# Learned estimates of DFT results for possibly hypothetical materials (not simulated directly)

Sr2CaGe2O7 in P-421m | ML-r2SCAN | low-frequency dielectric constant: 10.3
Ag2CdGeTeS3 in Cm | ML-r2SCAN | low-frequency dielectric constant: 11.1
TeMoO6 in R-3 | ML-r2SCAN+U | low-frequency dielectric constant: 56.7
MgMnHf2O6 in R3 | ML-r2SCAN+U and HSE06 | low-frequency dielectric constant: 15.2
sodium metaborate in P21/c | ML-r2SCAN | low-frequency dielectric constant: 5.48
BaMnB2O5 in P21/c | ML-r2SCAN and r2SCAN+rVV10 | low-frequency dielectric constant: 8.5
Pr3Bi5O12 in I-43m | ML-r2SCAN | low-frequency dielectric constant: 18.1
LaOS in Cmce | ML-r2SCAN | low-frequency dielectric constant: 15.0
CaZn3O4 in P-62c | ML-r2SCAN | low-frequency dielectric constant: 10.1
TaTe2Br6 in P-1 | ML-r2SCAN+rVV10 and HSE06 | low-frequency dielectric constant: 9.5
Ba3MgRu2O9 in Imm2 | ML-PBEsol+U | low-frequency dielectric constant: 25.7
Ge8Se7S in Cc | ML-r2SCAN and HSE06 | low-frequency dielectric constant: 18.0